Surrogate-model predictions for known or invented materials

crystal  space group  case  theory  remark  result
SrNdAlGeO₆  P4₂/m  interstitial Co atom  ML-r2SCAN, against HSE06's band edges  4f levels left out  defect's deepest level, from the nearer band edge 2.52 eV
NSP  P2₁  -  ML-r2SCAN+rVV10 and r2SCAN  -  largest shear d 6.6 pC/N
YRh3B2  P6/mmm  -  ML-r²SCAN  -  widest phonon gap 69 cm-1
Zn₂NiIr  Amm2  -  ML-r²SCAN  -  predicted band gap with spin-orbit coupling 0.00 eV
Sb₄Se₃O₃  Pmc2₁  O self-interstitial  ML-r2SCAN+rVV10, against HSE06's band edges  -  defect's deepest level, from the nearer band edge 0.51 eV
La₆CoIn₂  P6̄2m  -  ML-r²SCAN  -  states at the Fermi level 1.02 per eV per atom
CaLuCuSeS₂  Cmcm  -  ML-r2SCAN shifted to the HSE06 gap  -  onset of direct absorption at 10 per μm 3.78 eV
In₂RbS₄  Fd3̄m  -  ML-r²SCAN  -  cohesive energy 3.25 eV/atom
CaTiZnCd3O7  Pmn21  at 300 K  ML-r²SCAN  -  lattice thermal conductivity (c) 4.6 W/(m K)
SrY₂O₄  Cmcm  -  ML-r²SCAN  -  highest phonon frequency 621 cm-1
CaSc₇Y₄  P1̄  -  ML-r²SCAN  -  highest plasma frequency 1.81 eV
γ-SmB₃O₆  -  -  ML-r²SCAN  -  highest phonon frequency 1387 cm-1